Rough figures, taken from calculations and perturbed at random

Crystal & Symmetry & Case & Theory & Remark & Result \\
\hline
HfZrO4 & Pc & Ga on Hf's site next to Si on Hf's site, an ordered alloy & approximate HSE06 & - & E_bind (energy cost of separating the pair) for neutral defects 1.01 eV \\
4H-CSi & - & complex of a Cl-on-C substitution and a N-on-C substitution & approximate HSE06 & - & E_bind (energy cost of separating the pair) for Cl_C^{2+} + N_C^{1+} -> (Cl_C–N_C)^{3+} -0.73 eV \\
wurtzite GaN & P63mc & Ca on Ga's site & approximate HSE06 & - & (1+/0) donor level above the valence band 0.21 eV \\
bixbyite O3Y2 & - & interstitial Ge diffusion, q=0 & approximate r2SCAN & - & migration barrier in all three dimensions 0.63 eV \\
ZrSiO4 & I41/amd & P on Si's site next to Y on Zr's site & approximate HSE06 & - & E_bind (energy cost of separating the pair) for neutral defects 6.71 eV \\
o-HfO2 & Pca21 & complex of a N-on-O substitution and an O vacancy defect & approximate HSE06 & a level of N_O–v_O may be missing & E_bind (energy cost of separating the pair) for N_O^{1+} + Vac_O^{2+} -> (N_O–Vac_O)^{3+} 0.46 eV \\
monoclinic ZrO2 & P21/c & Ca on Zr's site next to Nb on Zr's site & approximate HSE06 & the host may rearrange around Ca_Zr–Nb_Zr(+1); the host may rearrange around Ca_Zr(0) & E_bind (energy cost of separating the pair) for Ca_Zr^{0} + Nb_Zr^{1+} -> (Ca_Zr–Nb_Zr)^{1+} 0.1 eV \\
corundum Al2O3 & - & interstitial K diffusion, q=+1 & approximate HSE06 & - & migration energy in the (0 0 1) plane 2.51 eV \\